Estimates, from a fitted model

EuAl3(BO3)4 -> ML-estimated high-frequency relative permittivity: 2.92
cubic NaCdF3 (Pm-3m, No. 221) has an ML-estimated elastic constant C44 that is 15.2 GPa.
LiSm0.97Er0.03F4 is associated with an ML-estimated thermal conductivity of 1.9 W m⁻¹ K⁻¹.
Zr5VH2O7; ML-estimated highest zone-centre phonon frequency; 911 cm⁻¹
Importantly, the ML-estimated fundamental gap of YSb0.87Sn0.13Pt is 0.14 electron-volts.
The ML-estimated formation enthalpy of SbTi2 takes the value -0.38 eV/atom.
In contrast, Rb4Zn3Pd4O13 has an ML-estimated hardness of 5.3 GPa.
ML-estimated bandgap (Na2Eu1.5Y0.5Ti3O10): 3.82 electron-volts